crystal & symmetry & system & method & close anti-site pair energy [eV] \\
\hline
MnInGe$_{2}$ & #12 & one manganese and one germanium atom with their lattice sites swapped, charge: 0 & ML-r2SCAN & 1.05 \\
CaCo(PO$_{4}$)$_{2}$ & #12 & one calcium and one cobalt atom with their lattice sites swapped, charge: 0 & ML-r2SCAN+U & 3.22 \\
CaZrN2 & I41/amd & Ca and Zr on each other's sites, charge: 0 & ML-r2SCAN & 0.51 \\
CaFe$_{3}$O(AsO$_{4}$)$_{3}$ & #11 & one calcium and one iron atom with their lattice sites swapped, charge: 0 & ML-r2SCAN+U & 2.03 \\